Estimated by a model fitted to DFT

estimated HSE06 predicts that Al on Ga's site next to interstitial N in zinc-blende GaAs (remark: shallow levels aren't counted) has a thermodynamic 0/-1 level above the valence band of 0.64 eV.
surrogate HSE06 gives a complex of B in place of one Si atom and substitutional Ga on the C sublattice in zinc-blende SiC a binding energy with the Fermi level at the valence band's top of 2.45 eV.
estimated HSE06 gives the Re_Zr-Cr_i complex in monoclinic ZrO2 [P21/c] a binding energy of the neutral pair of 0.84 eV.
ML-HSE06 gives Nb replacing a W atom beside Mn at a W site in tungstenite (WS2) [P63/mmc] a binding energy with pair and constituents neutral of 0.81 eV.